Rough figures, taken from calculations and perturbed at random

Q: What does approximate HSE06 give for a Ge-on-Al substitution paired with a Ti-on-Al substitution in wurtzite AlN [P6₃mc]?
A: The E_bind for (Ge_Al–Ti_Al)[+] formed from Ge_Al[+] + Ti_Al[0] (> 0 is attractive) is 0.22 eV.

Task: estimate the approximate HSE06 result for a C-on-N substitution paired with an O-on-N substitution in wurtzite GaN.
Answer: E_bind for neutral defects (> 0 is attractive) 2.3 eV

Q: What does approximate HSE06 give for a Zr-on-Si substitution paired with a H interstitial defect in α-quartz SiO₂ [P3₂21]?
A: The E_bind for (Zr_Si–Hᵢ)[−] formed from Zr_Si[0] + Hᵢ[−] (> 0 is attractive) is 0.67 eV.

Q: What does approximate HSE06 give for a B-on-Si substitution paired with a Ga-on-Si substitution in 4H-SiC?
A: The E_bind for (B_Si–Ga_Si)[−] formed from B_Si[0] + Ga_Si[−] (> 0 is attractive) is -0.12 eV.

Q: What does approximate HSE06 give for an Al-on-Zr substitution paired with a Si-on-Zr substitution in baddeleyite (ZrO₂)?
A: The E_bind for (Al_Zr–Si_Zr)[−] formed from Al_Zr[−] + Si_Zr[0] (> 0 is attractive) is 0.83 eV.

Task: estimate the approximate HSE06 result for a Mg-on-Al substitution paired with a N-on-O substitution in theta-Al₂O₃.
Answer: E_bind for (Mg_Al–N_O)[−] formed from Mg_Al[−] + N_O[0] (> 0 is attractive) -0.33 eV

Q: What does approximate HSE06 give for a Si-on-Hf substitution paired with a native O interstitial in ordered Hf₀.₅Zr₀.₅O₂ [Pc] (modeled as an ordered alloy)?
A: The E_bind for neutral defects (> 0 is attractive) is 1.01 eV.

Q: What does approximate HSE06 give for a Mg-on-In substitution paired with a Si-on-In substitution in bixbyite In₂O₃ (remark: the host may rearrange around Mg_In–Si_In(+2); the host may rearrange around Mg_In(+1))?
A: The E_bind for (Mg_In–Si_In)[2+] formed from Mg_In[+] + Si_In[+] (> 0 is attractive) is 0.27 eV.

Task: estimate the approximate HSE06 result for C on B's site next to Si on B's site in BN [F-43m].
Answer: E_bind for (C_B–Si_B)[2+] formed from C_B[+] + Si_B[+] (> 0 is attractive) -0.89 eV

Task: estimate the approximate HSE06 result for a F-on-O substitution paired with a Mg-on-Sc substitution in cubic Sc₂O₃ [Ia3̄] (remark: a level of F_O–Mg_Sc(-2) may be missing).
Answer: E_bind for (F_O–Mg_Sc)[2−] formed from F_O[−] + Mg_Sc[−] (> 0 is attractive) -0.07 eV

Q: What does approximate HSE06 give for a substitutional Sn impurity paired with a substitutional Sn impurity in cubic diamond (C) (remark: Sn_C–Sn_C(+2) may not be converged)?
A: The E_bind for (Sn_C–Sn_C)[2+] formed from Sn_C[0] + Sn_C[0] + 2 h⁺ (> 0 is attractive) is -1.42 eV.

Q: What does approximate HSE06 give for Ge on La's site next to a vacancy of O in hexagonal La2O3 [P-3m1]?
A: The E_bind for (Ge_La–V_O)[3+] formed from Ge_La[+] + V_O[2+] (> 0 is attractive) is -0.46 eV.

Task: estimate the approximate HSE06 result for a Nb-on-Hf substitution paired with a Sn-on-Hf substitution in monoclinic HfO₂.
Answer: E_bind for (Nb_Hf–Sn_Hf)[3−] formed from Nb_Hf[−] + Sn_Hf[2−] (> 0 is attractive) -0.56 eV